Estimated by a model fitted to DFT

[ML-predicted HSE06] tetragonal SrTiO3 in I4/mcm, Zr_Ti-Mn_i pair: energy gain upon Zr_Ti(0) + Mn_i(+3) → Zr_Ti–Mn_i(+3) = 0.03 eV
[surrogate DFT-HSE06] diamond cubic Si in Fd-3m, complex of a Si vacancy and a vanadium interstitial defect: binding energy for neutral pair from neutral constituents (positive means attraction) = 3.05 eV
[estimated HSE06] rutile GeO2, one N atom in place of a host O atom and Ta occupying one Ge site side by side: energy lowering upon pairing, N_O(0) + Ta_Ge(+1) → N_O–Ta_Ge(+1) = -0.19 eV
[ML-estimated HSE06] SiC in F-43m, In in interstitial configuration, q = +1, 3C: hopping barrier for long-range diffusion = 1.8 eV